| compound | symmetry | method | result |
|---|---|---|---|
| LiAlCl$_4$ | I$\bar{4}$, #82 | ML-r2SCAN+rVV10 | estimated smallest direct gap including spin–orbit coupling (SOC) 6.31 eV |
| ZrTi$_{18}$ReAs$_7$C$_{10}$ | P4$_2$/m, #84 | ML-GGA-PBEsol | electronic DOS g(E$_F$) 0.440 per eV per atom |
| Ti3Te4 | Cmmm | ML-r²SCAN | cohesive energy 4.11 eV atom⁻¹ |
| La$_3$Si$_2$O$_8$Br | Pnma, #62 | ML-r²SCAN | vibrational Helmholtz free energy at 298 K 39 meV per atom |
| La$_3$Cu$_2$Ag$_4$ | Amm2, #38 | ML-r²SCAN | mean interband ε″ (800–2500 nm) 42.9 |
| HfIr$_2$ | I4$_1$/amd, #141 | ML-r²SCAN | visible light transmittance of a 10 nm film 17.7 % |
| Y$_3$ScSb$_2$ | Ibam, #72 | ML-r2SCAN+rVV10 | solar absorptance α$_s$ (opaque) 55.9 % |
| Zn$_7$Cu$_8$MnO$_{16}$ | I$\bar{4}$m2, #119 | ML-r2SCAN+U | magnetization M 0.057 μB per atom |